Surrogate-model predictions

{"compound": "Fm-3m CaO(100) on P-3m1 Nd2O3(0001)", "method": "ML-estimated r2SCAN+rVV10", "work of separation (WoS) [J m⁻²]": 0.85}
{"compound": "hexagonal Be (10-11)/cubic GaAs (111)A stack", "method": "ML-estimated r2SCAN+rVV10", "remark": "this method failed a lab check: work of separation", "work of separation (WoS) [J m⁻²]": 1.23}
{"compound": "cubic TiN (100)/bcc Cs (110) stack", "method": "ML-estimated r2SCAN+rVV10", "work of separation (WoS) [J m⁻²]": 0.35}
{"compound": "cubic CaS (100)/cubic CsF (100) stack", "method": "ML-estimated r2SCAN+rVV10", "work of separation (WoS) [J m⁻²]": 0.68}